compound & symmetry & case & method & remark & result \\
\hline
Y3Cu3Sb4 & I-43d & Pr on Y's site, in the growth that favours it most & ML-r2SCAN with HSE06 band edges & further charges may be stable & ΔH$_f$ (E$_F$ = E$_{VBM}$ + E$_g$/2) 0.09 eV \\
LaTiSbO$_6$ & Pna2$_1$ & Se on the O site & an ML model of the study of a defect (r2SCAN, against HSE06's band edges, with one trapped carrier's self-interaction removed) & further charges may be stable & defect formation enthalpy at mid-gap E$_F$ under the growth conditions most favourable to the defect 2.50 eV \\
Tl3ScO3 & C2/m & interstitial Sc, in the growth that favours it most & ML-r2SCAN with HSE06 band edges & further charges may be stable & ΔH$_f$ (E$_F$ = E$_{VBM}$ + E$_g$/2) 3.42 eV \\
InB$_3$O$_6$ & P-1 & N interstitial & an ML model of the study of a defect (r2SCAN, against HSE06's band edges) & further charges may be stable & defect formation enthalpy at mid-gap E$_F$ under the growth conditions most favourable to the defect 4.96 eV \\
BaAuGaSe3 & Pccn & interstitial Se, in the growth that favours it most & ML-r2SCAN+rVV10 with HSE06 band edges & further charges may be stable & ΔH$_f$ (E$_F$ = E$_{VBM}$ + E$_g$/2) 1.09 eV \\
Cs3CdVSe5 & C2/m & Cd vacancy, in the growth that favours it most & ML-r2SCAN+rVV10 with HSE06 band edges & further charges may be stable & ΔH$_f$ (E$_F$ = E$_{VBM}$ + E$_g$/2) 0.93 eV \\
Cs$_3$Tc$_3$Bi$_4$O$_{18}$ & Cm & Cs self-interstitial, optimal growth conditions for forming the defect & ML-r2SCAN with HSE06 band edges & further charges may be stable & ΔH$_f$ (E$_F$ = E$_{VBM}$ + E$_g$/2) 1.01 eV \\
Sc6Be2CuPtS13 & Cmc21 & Nb on S's site & an ML model of the study of a defect (r2SCAN, against HSE06's band edges) & further charges may be stable & defect formation enthalpy at mid-gap E$_F$ under the growth conditions most favourable to the defect 4.89 eV \\